Rough figures, taken from calculations and perturbed at random

approximate HSE06 run on zinc-blende GaP (F-43m), migration of the Mg_Ga–V_Ga pair, q=-4 (remark: The guest and the vacancy have formal charges of one sign, so they may repel, and be kept together only by the definition; In r2SCAN a form with the empty site further from the guest, or the host further rearranged, lies up to 0.3 eV below the lowest compact form; The r2SCAN search in 216 sites also met a path whose top is at only about 1.8 eV) finished: migration barrier (in all three dimensions) = 2.48 eV
approximate r2SCAN run on Cu (Fm-3m), Ga migration by the vacancy mechanism, fcc, on Cu's site, paired with a vacancy of Cu finished: migration barrier (in all three dimensions) = 0.99 eV
approximate HSE06 run on garnet Y3Al5O12 (Ia-3d), As hopping between interstitial positions, q=+3 finished: migration barrier (along [1 1 1]) = 0.68 eV
approximate r2SCAN run on zinc-blende BAs (F-43m), Ga hopping between interstitial positions, q=+1 (remark: r2SCAN's barrier changed by -0.38 eV from the smaller supercell to the larger, so it may not be converged in the cell's size; In r2SCAN a form with the displaced host atom further from the guest, or the host further rearranged, lies up to 0.8 eV below the lowest compact form; The lowest form's or the saddle's largest moves, in the smaller cell and then in HSE06, add up to over 0.8 Å, so HSE06's value is less sure) finished: migration barrier (in all three dimensions) = 1.36 eV
approximate HSE06 run on zinc-blende AlAs (F-43m), S hopping between interstitial positions, q=-2 finished: migration barrier (in all three dimensions) = 1.62 eV
approximate r2SCAN run on zinc-blende GaSb (F-43m), O hopping between interstitial positions, q=0 finished: migration barrier (in all three dimensions) = 0.81 eV
approximate r2SCAN run on tetragonal SnO (P4/nmm), Sb hopping between interstitial positions, q=-1 finished: migration barrier (within the (0 0 1) plane) = 1 eV
approximate r2SCAN run on diamond-cubic Ge (Fd-3m), Cl hopping between interstitial positions, q=+1 finished: migration barrier (in all three dimensions) = 1.88 eV